None of the values below was calculated or measured; each is a machine-learned estimate of what the named method would yield. Some random noise has been added.

ML-r2SCAN meta-GGA predicts the segregation energy (negative when the best interface site is more stable than a site inside the semiconductor) for the Mo/Ge(100) heterointerface hosting an interstitial H atom (remark: an idealized interface) to be about -1.17 eV.
In ML-HSE06 hybrid DFT, the incremental binding energy (separate cluster and interstitial minus the combined complex, all neutral) associated with interstitial Sc trapped by a vacancy whose nearest neighbours include two Se in silicon is 2.3 eV.
Note that the ML-r2SCAN meta-GGA segregation energy (negative when the best interface site is more stable than a site inside the semiconductor) for the AuSn (relaxed from COD 1510301)/Si(110) heterointerface hosting Te at a site normally held by Si (remark: an idealized interface) is -2.5 eV.
Method: ML-r2SCAN meta-GGA; property: best-site segregation energy (interface minus semiconductor interior); structure: an interstitial vanadium atom placed at the Mo (bcc)-on-Si(100) interface (remark: an idealized interface); value: about -2.3 eV.
ML-HSE06 hybrid DFT | the nearest-neighbour configuration of In occupying one W site and the La_W substitutional defect in 1L WS<sub>2</sub> | pair stabilization energy (energy saved by combining two neutral defects into a neutral complex) | 1.0 eV
Applied to a complex of Sn at the Ge position and Na at the Ge position in zinc-blende Si0.5Ge0.5 (F-43m, #216, chemically ordered alloy), ML-HSE06 hybrid DFT gives the E_bind (neutral defects, energy released on pairing) as 0.4 eV.
The entry for the Fe–Co complex (Feᵢ–Coᵢ) in zinc blende Si₀.₅Ge₀.₅ (an ordered alloy) records the ML-HSE06 hybrid DFT binding energy (positive if they attract) (between neutral defects) as 1.1 eV.
The table lists the ML-r2SCAN meta-GGA relaxed separation work for an interface holding 4.8e14 atoms/cm² of C between Mo(110) and YF<sub>3</sub>(010) (remark: not checked against measurements) as 0.2 J/m2.
For a Ti–Sr defect pair (Ti_{Si}–Sr_{Si}) in silicon-I, the ML-HSE06 hybrid DFT binding energy E_b (neutral pair from neutral constituents, energy released on pairing) is about 2.8 eV.
For the Nb(110)/polar orthorhombic hafnia-structured HfO<sub>2</sub>(210) junction incorporating 7.9 atoms/nm² of Cl (remark: this method failed a lab check: a work of adhesion's change between two substrates), the relaxed work of separation at the ML-r²SCAN+rVV10 level of theory is about 0.83 J/m2.
As for the Ag(001)/PtCoO<sub>2</sub>(01-12) junction incorporating Mn at an areal density of 12.7 nm^-2 (remark: not checked against measurements), the work of separation (relaxed separated slabs minus the joined interface, per unit area, with the impurity on its preferred side) with ML-r2SCAN meta-GGA comes out at about 2.5 J/m2.
For a nearest-neighbor Sb(Al)–Ti(i) pair in wurtzite aluminium nitride (P6_3mc, hexagonal), ML-HSE06 hybrid DFT gives the complex binding energy (energy cost of separating the pair) for neutral defects as about 0.0 eV.
For interstitial Hf at the interface of Si(100) with an overlayer of K (bcc) (remark: an idealized interface), the ML-r2SCAN meta-GGA segregation energy (negative when the best interface site is more stable than a site inside the semiconductor) is about -0.6 eV.
For reference, the ML-r²SCAN+rVV10 relaxed film-substrate work of separation for MoO<sub>2</sub>(-101) coated with Cu(111), with F at a dose of 7.4e14 cm^-2 at the boundary (remark: this method has passed no lab check, and failed one on pairs that react) is about 2.2 J/m2.
The ML-HSE06 hybrid DFT binding energy Eb (energy cost of separating the pair) for neutral defects for the Hf_In–Co_In center in bixbyite In₂O₃ (Ia3̄, #206) is about 0.3 eV.
The ML-r2SCAN meta-GGA value of the segregation energy (dopant energy at the best interface site minus that inside the semiconductor) for Be substituting for Si in the interfacial region of NiGe (MnP type)/SiGe(110) (remark: an idealized interface) is about -0.8 eV.
Question: For a Sb–Li defect pair (Sb_{O}–Li_{i}) in zircon-type ZrSiO4, what is the E_bind (> 0 is attractive) for neutral pair from neutral constituents in ML-HSE06 hybrid DFT? Answer: 2.3 eV.
For the Sc(0001)/MgAl<sub>2</sub>O<sub>4</sub>(001) interface with a sheet density of 3.1e14 Cl atoms per cm² (remark: not checked against measurements), we find the ML-r2SCAN meta-GGA work of separation after relaxation to be 0.14 J/m2.
